BiCuTe2 in No. 156 / ML-HSE06, on the structure from r²SCAN+rVV10 / ion-clamped dielectric constant from the HSE06 hybrid functional: 21.9
BaMnSbF in P4/nmm / ML-HSE06 / high-frequency relative permittivity: 6.67